Read every value below as a machine-learned estimate of what the stated method would give, not as a calculation or measurement. Some random noise has been added.

Modelling germanium containing an extra N atom between lattice sites and a single Na interstitial as nearest neighbours (remark: all defects neutral) with estimated HSE06, one finds that the pairwise binding energy is about 1.83 eV.
Within the estimated HSE06 approximation, the pair binding strength (energy by which the neutral pair lies below its separate neutral constituents) for a pair of adjacent defects in silicon comprising the Hf_Si substitutional defect and Pd at an interstitial site takes the value 0.74 eV.
For an interstitial Ni atom bound to a cluster of three C substituted next to a vacancy in Si (Fd-3m) (remark: all defects neutral), we find the estimated HSE06 interstitial trapping energy to be 2.60 eV.
Checked the estimated HSE06 interstitial binding energy (relative to the existing neutral cluster and a distant neutral interstitial, positive if bound) for the Bi2V complex in silicon after capturing one Mn atom in an interstitial position and got 2.31 eV.
The neutral-state binding energy that estimated HSE06 assigns to Ta substituting for Ge directly beside Ba substituting for Si in SiGe, ordered as zinc blende (the real alloy is random) is 3.0 eV.
Modelling one Sc atom in an interstitial position added to the dopant-decorated vacancy SeV in silicon (remark: all defects neutral) with estimated HSE06, one finds that the binding energy of the added interstitial is 3.26 eV.
The estimated HSE06 prediction for the binding energy (neutral pair relative to its separate neutral parts, positive if bound) of the nearest-neighbour pair of the Be-on-Si substitution and substitutional In in Si (Fd-3m) is 0.98 eV.
Density functional theory with estimated HSE06 puts the binding energy (drop in energy from two distant neutral defects to one neutral pair) for Li at a site normally held by Si in the first coordination shell of interstitial Cr in Si (Fd-3m) at about 2.2 eV.
System: interstitial Zr trapped by a vacant site bordered by four In in substitutional positions in silicon; functional: estimated HSE06; trap binding energy (last interstitial only, all species neutral, positive if trapped): 1.2 eV.
For the incremental interstitial binding energy of a single H interstitial added to a vacancy decorated with three Sb on adjacent substitutional sites in silicon (remark: all defects neutral), estimated HSE06 yields 2.5 eV.
